Calculated results with some random noise added

monoclinic HfO2 (P21/c), Sr on Hf's site next to W on Hf's site by approximate HSE06 => binding energy for Sr(Hf)^2- + W(Hf)^- → (Sr(Hf)-W(Hf))^3- (positive = bound) -0.22 eV
sapphire (Al2O3), Si substituting for Al (SiAl) by approximate HSE06 => transition level (+/-) above E_v 7.22 eV
Si, Pt–vacancy complex (PtSi–VSi) by approximate HSE06 => binding energy for Pt(Si)^- + V(Si)^- → (Pt(Si)-V(Si))^2- (positive = bound) 4.15 eV
Al, diffusion of the Ge(Al)-V(Al) complex by approximate r²SCAN => 3D migration energy barrier E_m 0.82 eV
C-type Y2O3, vacancy–H complex (V(O)–H(i)) by approximate HSE06 => binding energy for V(O)^0 + H(i)^- → (V(O)-H(i))^- (positive = bound) 0.04 eV
HfSiO4 (I4_1/amd, No. 141), Ti–vacancy complex (TiHf–VSi) by approximate HSE06 (remark: Ti_Hf–v_Si can rearrange into a lower defect; v_Si can rearrange into a lower defect) => binding energy for Ti(Hf)^0 + V(Si)^3- → (Ti(Hf)-V(Si))^3- (positive = bound) 1.37 eV
α-quartz SiO2 (P3_221, No. 154), Ga(i) migration, +1 charge state by approximate r²SCAN => [0 0 1] migration barrier 0.25 eV
InP, diffusion of the N(P)-V(P) complex, +1 charge state by approximate r²SCAN => 3D migration energy barrier E_m 2.85 eV